These calculated values have been blurred a little, so none is exact.

Our approximate HSE06 estimate of the impurity energy at the interface relative to the Si interior for interstitial Li at the Ge/Si(110) interface (1.59×10¹⁴ per cm²) is -0.1 eV.
Using approximate HSE06, we find that the segregation energy from bulk GaN for germanium sitting on aluminum or gallium sites where the Al0.25Ga0.75N layer meets the underlying GaN(0001) (2.85×10¹⁴ per cm²) is 0.0 eV.
Within the approximate r²SCAN approximation, the impurity energy at the interface relative to the Si interior for substitutional Tl on Ge or Si sites at the Si0.75Ge0.25/Si(001) interface (1.69×10¹⁴ per cm²) (remark: the alloy is an ordered stand-in) takes the value -0.15 eV.
Checked the approximate HSE06 segregation energy from bulk In0.25Ga0.75As for beryllium sitting on gallium or indium sites where the In0.25Ga0.75As layer meets the underlying GaAs(001) (1.56×10¹⁴ per cm²) and got 0.00 eV.
Within approximate r²SCAN, the segregation energy from bulk Al0.5Ga0.5As for scandium sitting on aluminum or gallium sites where the Al0.5Ga0.5As layer meets the underlying GaAs(001) (1.56×10¹⁴ per cm²) comes to about 0.0 eV.
Entry for Si_Al, Si_Ga or Si_In at the In0.5Al0.5P/In0.5Ga0.5P(001) interface (1.55×10¹⁴ per cm²): approximate r²SCAN segregation energy from bulk In0.5Ga0.5P = about -0.06 eV.
Evaluating the segregation energy from bulk Si0.25Ge0.75 for the Br interstitial at the interface between the Ge layer and the underlying Si0.25Ge0.75(001) (1.59×10¹⁴ per cm²) (remark: the alloy is an ordered stand-in) with approximate HSE06 gives about -0.13 eV.
If approximate r²SCAN is used for Mg in place of Al or In at the interface of In0.5Al0.5As on InP(001) (1.43×10¹⁴ per cm²), the resulting segregation energy from bulk In0.5Al0.5As is 0.0 eV.
In approximate r²SCAN, the segregation energy from bulk Al0.25Ga0.75As associated with cadmium sitting on aluminum or gallium sites where the Al0.25Ga0.75As layer meets the underlying GaAs(001) (1.56×10¹⁴ per cm²) is -0.03 eV.
Approximate r²SCAN segregation energy from bulk GaAs for scandium sitting on aluminum or gallium sites where the AlAs layer meets the underlying GaAs(001) (0.78×10¹⁴ per cm²): -0.13 eV.
Here the segregation energy from bulk Al0.5Ga0.5As for scandium sitting on aluminum or gallium sites where the Al0.5Ga0.5As layer meets the underlying GaAs(001) (1.56×10¹⁴ per cm²) is given by approximate HSE06 as 0.03 eV.
